Estimates from a network trained on simulations for real and hypothetical materials (not calculations)

With ML-r2SCAN and HSE06, we obtain for CaCu2Nb2O8 (space group I-42d, No. 122) a high-frequency dielectric constant ε∞ of 4.4.

With ML-HSE06, we obtain for BaNbSbO6 (space group P-31c, No. 163) a high-frequency dielectric constant ε∞ of 3.5.

Calculations on NaCo(SO4)F·2H2O (space group P21/m) with ML-HSE06 yield a high-frequency dielectric constant ε∞ of 2.4.

Calculations on Eu2MgSnO6 (space group P2_1/c, No. 14) with ML-r²SCAN yield a high-frequency dielectric constant ε∞ of 4.5.

Calculations on Mg7ZnSn4Se16 (space group Cc, No. 9) with ML-r²SCAN yield a r2SCAN electronic dielectric constant of 5.6.

With ML-r²SCAN, we obtain for CdBeTeSe (space group R3m) a r2SCAN electronic dielectric constant of 6.8.

With ML-HSE06, we obtain for LuAmAg2S4 (space group I-42d, No. 122) a high-frequency dielectric constant ε∞ of 6.8.

Calculations on AgSc(SO4)2 (space group C2/m) with ML-r2SCAN+U and HSE06 yield a high-frequency dielectric constant ε∞ of 2.7.

With ML-r2SCANh, we obtain for Y3Ga5O12 (space group P2_1/c, No. 14) a high-frequency dielectric constant ε∞ of 3.6.

Calculations on Hf2ZrO6 (space group Pca2_1, No. 29) with ML-r²SCAN yield a high-frequency dielectric constant ε∞ of 4.8.

With ML-r2SCAN and r2SCAN+rVV10, we obtain for ordered SnTe0.2S0.8 (space group I4_1cd, No. 110) a high-frequency dielectric constant ε∞ of 25.

Calculations on InCl4 (space group C2/m, No. 12) with ML-HSE06, on the structure from r2SCAN+rVV10 yield a high-frequency dielectric constant (HSE06) of 3.0.